Machine-learning estimates, not calculations

ZnV2O6 (001)/La4Ti3O12 (0001) stack by ML-estimated r²SCAN+rVV10 => interfacial work of separation 0.44 J m⁻²
C2/m Ni3Sn4(001) on P63/mmc Ti(10-11) by ML-estimated r²SCAN+rVV10 => interfacial work of separation 3.71 J m⁻²
MnPt (101)/Ti2O3 (11-20) stack by ML-estimated r²SCAN+rVV10 => interfacial work of separation 2.33 J m⁻²
Ta2B (001)/ilmenite-type CaSnO3 (01-12) stack by ML-estimated r²SCAN+rVV10 (remark: this method failed a lab check: work of separation) => interfacial work of separation 2.8 J m⁻²
Ag3Sn (021)/Cu (100) stack by ML-estimated r²SCAN+rVV10 => interfacial work of separation 2.35 J m⁻²
Ir (100)/Ta (110) stack by ML-estimated r²SCAN+rVV10 => interfacial work of separation 6.79 J m⁻²
monoclinic MoO2 (10-1)/Pd2Si (0001) stack by ML-estimated r²SCAN+rVV10 => interfacial work of separation 1.54 J m⁻²
Pm-3n Nb3Te(100) on P4/nmm SrTiN2(001) by ML-estimated r²SCAN+rVV10 (remark: this method failed a lab check: work of separation) => interfacial work of separation 1.8 J m⁻²